Machine-learning estimates, not calculations

Formula, Functional, Remark, Work of separation W_sep [J m-2]
Nb₃Si (100) on top of Zn (0001), estimated r²SCAN+rVV10, -, 2.92
Pnma TcP3(100) on I41/a CaWO4(001), estimated r²SCAN+rVV10, -, 0.36
Zr₃O (0001) on top of Ir (100), estimated r²SCAN+rVV10, -, 6.42
Ca (001)–HfSi (111) interface, estimated r²SCAN+rVV10, "this method has passed no lab check, and failed one on pairs that react", 1.74
Ni (001)–VN (110) interface, estimated r²SCAN+rVV10, "this method has passed no lab check, and failed one on pairs that react", 4.34
AlAs (110) on top of BeAl₂O₄ (101), estimated r²SCAN+rVV10, -, 1.14
Cu (100) on top of CdAs₂O₆ (101̄2), estimated r²SCAN+rVV10, this method failed a lab check: work of separation, 1.48
Co (0001)–YTaO₄ (010) interface, estimated r²SCAN+rVV10, this method failed a lab check: a work of adhesion's change between two substrates, 0.95
NiSi₃P₄ (100) on top of SrGd₂O₄ (001), estimated r²SCAN+rVV10, -, 0.73
Cu (111) on top of Ag₃PSe₄ (110), estimated r²SCAN+rVV10, this method failed a lab check: work of separation, 1.33
P63/mmc Ti2InN(0001) on I4/mcm CuAl2(110), estimated r²SCAN+rVV10, -, 3.63
LaPt₂ (111) on top of TbZn (111), estimated r²SCAN+rVV10, -, 3.09
Mo₂N (101) on top of RbHoO₂ (101̄4), estimated r²SCAN+rVV10, this method failed a lab check: work of separation, 1.72
LuIr₂ (111) on top of BeF₂ (101̄0), estimated r²SCAN+rVV10, this method failed a lab check: work of separation, 1.61
AlGaAs₂ (112) [zincblende (110)] on top of AlAs (110), estimated r²SCAN+rVV10, -, 1.91
RuAl (110) on top of Rb₂O (100), estimated r²SCAN+rVV10, this method failed a lab check: work of separation, 0.55